crystal & symmetry & system & method & remark & result \\
\hline
GaP(110)–Pd$_2$As interface & - & - & ML-r2SCAN & - & interfacial energy per unit area (γ$_{int}$) 0.56 J/m2 \\
bilayer of InAsSe$_3$ & - & - & ML-r²SCAN+rVV10 & this method failed a lab check & interfacial work of separation 0.280 J/m2 \\
KAg$_5$Mg$_7$ & Imm2 & - & ML-r2SCAN & - & predicted E$_{gap}$ 0.00 eV \\
amorphous Si36Ge30Ti19Mg15 oxide & - & - & ML-HSE06 & a learned potential made the glass & predicted band gap including tail states 4.60 eV \\
MgTi4O8 & C2/m & - & ML-r2SCAN & - & bulk elastic modulus 120 GPa \\
Sr16Be3ZnP12 & P312 & (11-22) surface & ML-RPBE & - & adsorption energy of atomic oxygen at the GGA-RPBE level -1.89 eV \\
RbCu$_2$PSe$_4$ & I$\bar{4}$2m & - & ML-r²SCAN+rVV10 & - & ΔE$_f$ -0.43 eV/atom \\
Zr2Mn3Ga & P63/mmc & - & ML-r2SCAN & - & plasma frequency 1.82 eV \\
NdHf$_3$S$_6$ & Cmcm & - & ML-r²SCAN+rVV10 & without LO-TO splitting & maximum zone-center phonon frequency (no LO-TO splitting) 374 1/cm \\
MgBe$_3$S$_4$ & C2 & - & ML-PBEsol & - & predicted E$_{gap}$ 3.09 eV \\
olivine-type Mn$_2$SnSe$_4$ & - & - & ML-r²SCAN+rVV10 and PBEsol+U & - & low-frequency dielectric constant 15.7 \\
YAgP$_2$Se$_3$S$_3$ & P$\bar{1}$ & - & ML-r²SCAN+rVV10 & - & shear modulus 13.3 GPa \\
Nb$_{21}$S$_8$(110) [I4/m]/Sb$_2$Se$_3$(101) [Pnma], fit 2 & - & - & ML-r²SCAN+rVV10 with HSE06 band edges & this method failed a lab check & Schottky barrier Φ$_n$ 0.51 eV \\
SrLaNiSn$_3$ & Pmm2 & - & ML-r2SCAN & - & predicted E$_{gap}$ 0.00 eV \\
bismuth(III) oxychloride (BiOCl) & P4/nmm & - & ML-r²SCAN and r²SCAN+rVV10 & - & low-frequency dielectric constant 40.2 \\
YRu$_3$Lu$_2$ & P6/mmm & (10$\bar{1}$0) surface & ML-PBEsol & - & E$_{surf}$ 1.75 J/m2 \\
K$_3$Bi$_2$(VO$_4$)$_3$ & C2/c & - & ML-r2SCAN & - & effective mass of electrons 3.7 m0 \\
Li2PtGa2 & R-3m & - & ML-r2SCAN & - & ΔE$_f$ -0.61 eV/atom \\
BaScCo$_2$ & P4/mmm & - & ML-r2SCAN & - & shear modulus 24.7 GPa \\
KNbO3/LaAlO3 on SrTiO3(001) & - & - & an ML model of a dielectric-dependent hybrid with spin–orbit coupling & this method failed a lab check & conduction band discontinuity ΔE$_c$ (positive if higher in LaAlO$_3$) 2.55 eV \\
Ca$_5$RhAu$_4$ & P4/mmm & - & ML-r2SCAN & - & bulk elastic modulus 59 GPa \\
CeTi$_7$O$_{16}$ & Cm & O vacancy migration, ion charge: 2, path: the easiest & ML-r²SCAN on a learned potential's paths & - & migration barrier 0.73 eV \\
CaB$_2$C$_2$ & I4/mcm & temperature: 300 K & ML-r2SCAN & - & isotopically pure κ$_{ph}$ 40 W/(m K) \\
ScInS$_3$ & Cmc2$_1$ & F substitutional on S & ML-HSE06 & further charges may be stable & (0/-1) defect level above the top of the valence band 1.83 eV \\